Values estimated by a neural network for materials that may not exist (not first-principles results).

Q: What does ML-DFT-HSE06 give for a-GeTeSe (atomic ratio Ge:Te:Se = 16:54:30) (remark: a learned potential made the glass)?
A: The estimated band gap excluding tail states is 1.5 eV.

Q: What does ML-DFT-HSE06 give for a-GaTeSe (atomic ratio Ga:Te:Se = 12:10:78) (remark: a learned potential made the glass)?
A: The estimated band gap excluding tail states is 1.7 eV.

Task: estimate the ML-DFT-HSE06 result for a-Al–Si–Sc–O–N (18.6 at.% Al, 15.8 at.% Si, 6.1 at.% Sc, 41.7 at.% O and 17.9 at.% N) (remark: a learned potential made the glass).
Answer: estimated gap with tail states 4.2 eV

Task: estimate the ML-r2SCAN+D3 result for a-AsSbTeSe (atomic ratio As:Sb:Te:Se = 15:25:37:23) (remark: a learned potential made the glass).
Answer: estimated band gap excluding tail states 1.1 eV

Task: estimate the ML-r2SCAN+D3 result for a-AsS (atomic ratio As:S = 43:57) (remark: a learned potential made the glass).
Answer: estimated band gap excluding tail states 2.1 eV

Q: What does ML-DFT-HSE06 give for a-Si–Al–Y–O–N (24 at.% Si, 7.9 at.% Al, 5.6 at.% Y, 50.6 at.% O and 11.9 at.% N) (remark: a learned potential made the glass)?
A: The estimated gap with tail states is 4.8 eV.

Q: What does ML-r2SCAN+D3 give for amorphous Ge7Sb5Se67Te21 (remark: a learned potential made the glass)?
A: The estimated band gap excluding tail states is 1.2 eV.

Task: estimate the ML-DFT-HSE06 result for amorphous Al74S26 oxynitride with 24% N (remark: a learned potential made the glass).
Answer: estimated gap with tail states 4.4 eV